ML-r2SCAN+rVV10 predicts that monoclinic GeHfPd3Se16Sn3 (C2/m) has an interband imaginary permittivity ε″ at 1 eV of 10.7.
ML-DFT (r2SCAN) predicts that tetragonal In2ReS6 (P4_2/mnm) has a Young's modulus (Y) of 61 GPa.
ML-DFT (r2SCAN) gives the (116) surface of CaCdGe2As4 (I-4) a tensile surface stress τ averaged over in-plane directions of 0.87 N/m.
ML-DFT (r2SCAN) predicts that C12H16ClNO3 (Cm) has an E_g (r2SCAN, no SOC) of 3.55 eV.